Learned estimates of DFT results for real and hypothetical materials (not first-principles results)

ML-r2SCAN+rVV10 predicts that amorphous Ge46Se22Te32 (remark: a learned potential made the glass) has a formation energy per atom of -0.01 eV/atom.
ML-DFT-r2SCAN gives an isolated Dy solute atom in tetragonal Rh [I4/mmm] a solution energy E_sol (elemental solute reference) of -1.26 eV.
ML-DFT-r2SCAN gives the cubic ordered SrTe0.25S0.75(1 1 0) surface [Pm-3m] a specific surface energy of 0.61 J/m^2.
ML-r2SCAN+rVV10 predicts that a-AlYBON (28.6 at.% Al, 13.6 at.% Y, 1.8 at.% B, 36.4 at.% O and 19.6 at.% N) (remark: a learned potential made the glass) has a formation energy per atom of -2.68 eV/atom.
ML-r2SCAN+rVV10 gives monoclinic CaGe7Br16 [P2] an effective mass of electrons of 0.73 m0.
ML-r2SCAN+rVV10 predicts that the Co(0001)/ML PtTe2 junction has an unrelaxed work of adhesion of 1.52 J/m^2.
ML-DFT-r2SCAN gives tetragonal Sr2ZrGe4O12 [P4/nbm] an effective mass of electrons of 0.46 m0.
ML-HSE06+SOC predicts that the interface of InAs0.75P0.25 with GaSb, pseudomorphic on GaSb(001) (remark: this method failed a lab check) has a valence band offset of InAs0.75P0.25 with respect to GaSb of -0.61 eV.
ML-DFT-r2SCAN predicts that orthorhombic Ba5I2O12 [Pnma] has a bulk modulus B of 75 GPa.
ML-r2SCAN and HSE06 gives LiMn6O12 [P1] a static dielectric constant κ of 13.0.
ML-DFT-HSE06 gives In2Ga4Te15 [C2/m] an ion-clamped dielectric constant of 12.7.
ML-DFT-HSE06 gives cubic Gd3In5O12 [Ia-3d] an estimated band-gap energy of 3.41 eV.